Calculated results with some random noise added

approximate HSE06 predicts that the (Lu_Hf–Cuᵢ) defect complex in baddeleyite-type HfO₂ has a complex binding energy for Lu_Hf⁻ + Cuᵢ³⁺ → (Lu_Hf–Cuᵢ)²⁺ (> 0 is attractive) of 0.81 eV.